| Crystal | Functional | Interface energy [J/m²] |
|---|---|---|
| Er3Si5 on InGaAs2(001) | ML-r2SCAN meta-GGA | 0.03 |
| Gd$_3$Si$_5$ contact to β-Ga$_2$O$_3$($\bar{2}$01) | ML-r2SCAN meta-GGA | -3.37 |
| V$_3$Pd contact to AlN(0001) | ML-r2SCAN meta-GGA | 2.26 |
| MgIn contact to CdS(10$\bar{1}$0) | ML-r2SCAN meta-GGA | -0.76 |
| PdZn contact to AlGaN$_2$(000$\bar{1}$) | ML-r2SCAN meta-GGA | 2.12 |
| Gd3Si5 on InP(001) | ML-r2SCAN meta-GGA | -0.12 |
| Re2P on 6H-SiC(0001) | ML-r2SCAN meta-GGA | 1.95 |
| PtTe on InGaP2(001) | ML-r2SCAN meta-GGA | 0.47 |
| Pt$_2$Ge contact to 4H-SiC(000$\bar{1}$) | ML-r2SCAN meta-GGA | 0.57 |
| Zr$_2$Rh contact to ZnS(110) | ML-r2SCAN meta-GGA | -0.47 |
| Ta$_5$Si$_3$ contact to O-terminated diamond(111) | ML-r2SCAN meta-GGA | -3.74 |
| Mo$_3$Si contact to Ga$_2$AsSb(001) | ML-r2SCAN meta-GGA | 1.48 |